Learned estimates of DFT results for materials that may not exist.

| crystal | symmetry | system | functional | remark | result |
|---|---|---|---|---|---|
| tetragonal C<sub>8</sub>H<sub>16</sub>HgMnN<sub>12</sub>S<sub>8</sub> | I-4, no. 82 | - | ML-HSE06 | - | predicted E<sub>g</sub> 3.83 eV |
| triclinic RbSnSeS<sub>2</sub> | P-1, no. 2 | (120) surface plane | ML-r2SCAN+rVV10 | - | ionization potential 5.08 eV |
| triclinic sodium strontium gallium nitride (NaSrGa<sub>3</sub>N<sub>4</sub>) | P-1, no. 2 | - | ML-HSE06 | - | high-frequency dielectric constant ε<sub>∞</sub> 5.11 |
| tetragonal rubidium potassium fluoride (Rb<sub>4</sub>K<sub>2</sub>F) | I4/mmm, no. 139 | - | ML-r2SCAN | - | bulk modulus B<sub>0</sub> 8.0 GPa |
| ML MoSe<sub>2</sub>/Ti (10-11) | - | - | ML-r2SCAN+rVV10 with HSE06 band edges | this method failed a lab check | n-type SBH 0.88 eV |
| orthorhombic manganese gallium boride (MnGaB) | Pmma, no. 51 | (001) surface plane | ML-r2SCAN | - | E<sub>surf</sub> 1.10 J/m2 |
| trigonal sodium vanadium iron sulfide (NaV<sub>4</sub>FeS<sub>8</sub>) | P3m1, no. 156 | - | ML-PBEsol | - | predicted E<sub>g</sub> 0.00 eV |
| Rb4TeS | P4/mmm | - | ML-r2SCAN+rVV10 | - | formation enthalpy -1.22 eV atom⁻¹ |
| Ir(001) on RuSi(110) (caesium chloride structure) | - | - | ML-r2SCAN+rVV10 | this method failed a lab check | interface separation energy 5.09 J/m2 |
| GaAs/In<sub>0.125</sub>Al<sub>0.125</sub>Ga<sub>0.75</sub>Sb interface on Al<sub>0.0625</sub>Ga<sub>0.9375</sub>Sb(001) | - | - | ML-HSE06+SOC | this method failed a lab check | conduction band step from GaAs to In<sub>0.125</sub>Al<sub>0.125</sub>Ga<sub>0.75</sub>Sb 0.81 eV |
| tetragonal Pt (platinum) | I4<sub>1</sub>/amd, no. 141 | Hg at infinite dilution | ML-r2SCAN | - | heat of solution ΔH<sub>sol</sub> from the pure element 0.32 eV |
| hexagonal titanium tantalum tin carbide (Ti<sub>4</sub>Ta<sub>2</sub>Sn<sub>3</sub>C<sub>4</sub>) | P-6m2, no. 187 | (0001) surface plane | ML-LDA | - | electron work function 5.16 eV |
| Mg(0001) on Al2O3(11−20) (corundum structure) | - | - | ML-r2SCAN+rVV10 | this method failed a lab check | interface separation energy 1.03 J/m2 |
| MgBeSn2As4 | I-4 | interstitial H | an ML model of the study of a defect (r2SCAN+rVV10, against HSE06's band edges) | further charges may be stable | defect formation energy E<sub>f</sub> (E<sub>F</sub> at midgap, most favorable chemical potentials) 1.65 eV |
| V4NiO6 | R-3c | - | ML-r2SCAN+U | - | static relative permittivity 18.4 |
| MnC4N6 | P42/mnm | Sn on N's site | ML-r2SCAN with HSE06 band edges | further charges may be stable | transition level ε(0/−) measured from the VBM 2.71 eV |
| amorphous silicon zirconium boron oxynitride (Zr/(Si+Zr+B) = 0.39, B/(Si+Zr+B) = 0.11, N/(N+O) = 0.94) | - | - | ML-r2SCAN+rVV10 | a learned potential made the glass | modulus of elasticity in tension 183 GPa |
| tetragonal Ba<sub>3</sub>InSe<sub>4</sub>Br | I4/mcm, no. 140 | K-for-Ba substitution, growth conditions most conducive to defect formation | ML-r2SCAN+rVV10 with HSE06 band edges | further charges may be stable | defect formation energy E^f for a mid-gap Fermi level -0.31 eV |
| In<sub>0.25</sub>Ga<sub>0.75</sub>As<sub>0.75</sub>Sb<sub>0.25</sub>/In<sub>0.25</sub>Al<sub>0.75</sub>As<sub>0.6875</sub>Sb<sub>0.3125</sub> interface on InP(001) | - | - | ML-HSE06+SOC | this method failed a lab check | conduction band step from In<sub>0.25</sub>Ga<sub>0.75</sub>As<sub>0.75</sub>Sb<sub>0.25</sub> to In<sub>0.25</sub>Al<sub>0.75</sub>As<sub>0.6875</sub>Sb<sub>0.3125</sub> 0.76 eV |
| orthorhombic mercury beryllium selenide (HgBeSe<sub>2</sub>) | Pna2<sub>1</sub>, no. 33 | - | ML-r2SCAN | - | bulk modulus B<sub>0</sub> 63 GPa |
| hexagonal Mn<sub>2</sub>Se<sub>2</sub>S | P6<sub>3</sub>/mmc, no. 194 | (10-10) surface plane | ML-r2SCAN | - | E<sub>surf</sub> 0.43 J/m2 |
| tetragonal aluminum zinc silicide (Al<sub>6</sub>Zn<sub>5</sub>Si<sub>5</sub>) | I4/mcm, no. 140 | (321) surface plane | ML-r2SCAN | - | electron work function 4.30 eV |
| a-SiO<sub>2</sub>/a-HfO<sub>2</sub> (oxide layer: 75% Nb + 25% W) | - | - | ML-r2SCAN | a learned potential made the glass; this method failed a lab check; the HfO2 is largely crystalline | threshold voltage shift -0.226 V |
| rhombohedral yttrium platinum gallium boride (Y<sub>2</sub>Pt<sub>6</sub>GaB) | R-3m, no. 166 | - | ML-r2SCAN | - | Drude plasma frequency 2.99 eV |
| tetragonal Sr<sub>2</sub>HfMg<sub>5</sub>In<sub>2</sub>Ir | I4mm, no. 107 | - | ML-r2SCAN | - | formation enthalpy -0.27 eV atom⁻¹ |
| orthorhombic holmium gallium sulfide (Ho<sub>3</sub>GaS<sub>6</sub>) | Cmc2<sub>1</sub>, no. 36 | (110) surface plane, from the bulk band edges | ML-HSE06 | 4f levels left out | ionization potential 6.43 eV |
| film of TiAl<sub>3</sub> on GaN (000-1) | - | - | ML-r2SCAN with HSE06 band edges | this method failed a lab check | n-type SBH 0.44 eV |
| tetragonal Ti<sub>3</sub>NbIr<sub>2</sub> intermetallic | P4mm, no. 99 | (111) surface plane | ML-r2SCAN | - | electron work function 3.95 eV |
| NaMnSi<sub>2</sub>O<sub>6</sub> pyroxene | - | - | ML-r2SCAN+U and HSE06 | - | high-frequency dielectric constant ε<sub>∞</sub> 3.18 |
| cubic scandium gallium hydride (ScGa<sub>3</sub>H) | Pm-3m, no. 221 | - | ML-r2SCAN | - | shear modulus μ 25.8 GPa |
| orthorhombic rubidium chloride (RbCl<sub>3</sub>) | Pnma, no. 62 | (011) surface plane | ML-r2SCAN+rVV10 | - | ionization potential 6.73 eV |
| AgCaInSe3 | Cm | - | ML-HSE06 | - | high-frequency dielectric constant ε<sub>∞</sub> 5.69 |